Task: estimate the ML-r2SCAN+rVV10 result for NH$_4$Au(PCN)$_2$ [Cmcm].
Answer: electron effective mass m* 0.49 m₀

Task: estimate the ML-r²SCAN result for Pb2CoTeO6 [P-1].
Answer: electron effective mass m* 0.64 m₀

Task: estimate the ML-r2SCAN+rVV10 result for Cl$_6$PuTl [C2/m].
Answer: electron effective mass m* 9.8 m₀

Q: What does ML-r²SCAN give for BaSrCaMgSi2O8 [P3m1]?
A: The electron effective mass m* is 0.44 m₀.

Task: estimate the ML-r2SCAN+rVV10 result for C26F32N4O8Ni [P-1].
Answer: electron effective mass m* 11.3 m₀

Q: What does ML-r²SCAN give for BF$_6$Na$_3$ [Cmc2$_1$]?
A: The electron effective mass m* is 0.64 m₀.

Q: What does ML-r²SCAN give for BaCd$_2$O$_8$Ta$_2$ [R-3]?
A: The electron effective mass m* is 0.49 m₀.

Q: What does ML-r²SCAN give for 12H AlON polytypoid (Al$_6$N$_4$O$_3$) [P6$_3$/mmc]?
A: The electron effective mass m* is 0.42 m₀.

Q: What does ML-r²SCAN give for O$_4$P$_2$Zn [Pmna]?
A: The electron effective mass m* is 1.19 m₀.

Q: What does ML-r²SCAN give for SrZrZnO4 [P3]?
A: The electron effective mass m* is 0.52 m₀.

Task: estimate the ML-r²SCAN result for N$_6$Sr$_5$Zr$_2$ [Fm-3m].
Answer: electron effective mass m* 0.41 m₀

Task: estimate the ML-r²SCAN result for AgF$_6$InK$_2$ [R-3].
Answer: electron effective mass m* 0.54 m₀